Predictions of a model fitted to DFT for real and hypothetical materials

* triclinic La₃Tl₃Cr₆NO₂₆ in P1̄, triclinic: ML-HSE06 hybrid DFT predicted Eg 2.29 eV
* non-crystalline Sn₀.₅Bi₀.₃₇In₀.₁₃Ox: ML-r2SCAN+rVV10 (remark: a learned potential made the glass) mass density 7.35 g/cm3
* 1L SnSe contacted by Fe(110): ML-r2SCAN+rVV10 with HSE06 band edges (remark: this method failed a lab check) Schottky barrier Φn 0.76 eV
* tetragonal W₇S₉ in P4̄n2, tetragonal: ML-r2SCAN+rVV10 shear modulus G 30.4 GPa